Machine-learning estimates, not calculations

Task: estimate the surrogate r2SCAN+rVV10 result for I4/m Ti5Se4(100) on Fm-3m Rb2Se(110) (remark: this method failed a lab check: work of separation).
Answer: work of separation 0.56 J/m²

Task: estimate the surrogate r2SCAN+rVV10 result for a film of P4/mmm FePt (100) on P6/mmm YCu5 (10-10).
Answer: work of separation 3.63 J/m²

Q: What does surrogate r2SCAN+rVV10 give for Cmce CoGe2(110) on F-43m BP(110) (remark: this method failed a lab check: work of separation)?
A: The work of separation is 2.03 J/m².

Task: estimate the surrogate r2SCAN+rVV10 result for a film of P-3m1 SnSe2 (0001) on R-3m Bi2Te2Se (0001).
Answer: work of separation 0.23 J/m²

Q: What does surrogate r2SCAN+rVV10 give for a film of P-3m1 SrZn2P2 (10-11) on R-3m NaInSe2 (10-14)?
A: The work of separation is 0.69 J/m².

Task: estimate the surrogate r2SCAN+rVV10 result for P63/mmc Ti3Al(0001) on R-3 NaBiO3(0001) (remark: this method failed a lab check: work of separation).
Answer: work of separation 7.35 J/m²

Q: What does surrogate r2SCAN+rVV10 give for P-3m1 Ag2F(01-11) on I-42d CdSnAs2(100) (remark: this method failed a lab check: work of separation)?
A: The work of separation is 0.91 J/m².

Q: What does surrogate r2SCAN+rVV10 give for Fd-3m YRh2(100) on P42/mnm IrO2(100)?
A: The work of separation is 4.56 J/m².

Q: What does surrogate r2SCAN+rVV10 give for P4/mmm CoPt(100) on I-42d CuInTe2(110) (remark: this method failed a lab check: work of separation)?
A: The work of separation is 2.05 J/m².

Q: What does surrogate r2SCAN+rVV10 give for a film of Fm-3m DyH2 (111) on Pm-3m TbHg (110)?
A: The work of separation is 1.56 J/m².

Task: estimate the surrogate r2SCAN+rVV10 result for a film of P4/mmm BaNb4O6 (001) on Pa-3 RuS2 (100) (remark: this method failed a lab check: work of separation).
Answer: work of separation 1.42 J/m²

Task: estimate the surrogate r2SCAN+rVV10 result for a film of P63mc Ru7B3 (0001) on Fm-3m Xe (111) (remark: this method failed a lab check: work of separation).
Answer: work of separation 0.4 J/m²

Task: estimate the surrogate r2SCAN+rVV10 result for Pnma PtGe(001) on P63/mmc Dy(10-10).
Answer: work of separation 3.66 J/m²

Q: What does surrogate r2SCAN+rVV10 give for a film of I4/mmm MoSi2 (110) on P21/m Bi2In4S9 (001) (remark: this method failed a lab check: work of separation)?
A: The work of separation is 1.36 J/m².

Task: estimate the surrogate r2SCAN+rVV10 result for a film of I4/mmm K2MgH4 (001) on P-4m2 InGaP2 (100) [zincblende (110)].
Answer: work of separation 0.47 J/m²

Task: estimate the surrogate r2SCAN+rVV10 result for a film of P63/mmc Ti2AlN (0001) on Pnma YF3 (010) (remark: this method failed a lab check: work of separation).
Answer: work of separation 0.97 J/m²

Task: estimate the surrogate r2SCAN+rVV10 result for a film of P63/mmc WSe2 (0001) on Pnma SrZrO3 (101).
Answer: work of separation 0.48 J/m²

Q: What does surrogate r2SCAN+rVV10 give for a film of P63/mmc Mo2GaC (0001) on R-3c Cr2O3 (01-12) (remark: this method failed a lab check: work of separation)?
A: The work of separation is 2.94 J/m².

Task: estimate the surrogate r2SCAN+rVV10 result for a film of C2/m NbSb2 (001) on Fm-3m CdO (100) (remark: this method failed a lab check: work of separation).
Answer: work of separation 2.15 J/m²

Task: estimate the surrogate r2SCAN+rVV10 result for a film of I4/mmm Gd2BiO2 (101) on P-3m1 MgBe2N2 (10-11) (remark: this method failed a lab check: work of separation).
Answer: work of separation 0.62 J/m²

Task: estimate the surrogate r2SCAN+rVV10 result for a film of P4/nmm LaOF (100) on Pnma LaInO3 (001).
Answer: work of separation 1.45 J/m²

Q: What does surrogate r2SCAN+rVV10 give for a film of I4/mcm CuAl2 (101) on Cmcm Pd3Te2 (010)?
A: The work of separation is 2.5 J/m².

Task: estimate the surrogate r2SCAN+rVV10 result for F-43m ZnS(110) on I-42d CuAlS2(101).
Answer: work of separation 0.45 J/m²

Task: estimate the surrogate r2SCAN+rVV10 result for a film of Pbcn W2C (111) on P42/mnm RuO2 (110).
Answer: work of separation 4.08 J/m²